Estimates, from a fitted model

# ML-estimated linear thermal expansivity [10⁻⁶/K]; ML-estimated thermal conductivity [W/(m K)]; ML-estimated Knoop hardness [GPa]; ML-estimated volume per atom [Å³/atom]
CoH4C3O5: 21 2.15 2.35 10.48
IrFe2Si2: 11 8.9 9.6 12.30
CuGe2Ga3: 17 37.4 3.40 17.74
Sc2GeO4: 9 3.79 8.3 12.60